Estimates, from a fitted model

ML-estimated bulk modulus K [GPa]:
ZrF 90
Pb2CoSeO6 62
Sr2Li3TaN4 [C2/c, no. 15] 77
LaCrP3 110
La4.95Gd0.05Sn5O17.05 190
Rb2.9Li0.1P2H10CCl2O11 [P-1, no. 2] 20
K2Ni12Sb7 100
ScCCl 36
AgRh2 190
NaCrTiO4 [Fd-3m, no. 227] 120
Ba2.76Sr0.24Ho4O9 110
Sr2IrRuO6 180
Nd2Ga2Co2C 100
Bi3GaTe6 36
HfTa2O7 170
Mn0.8Pt0.2 120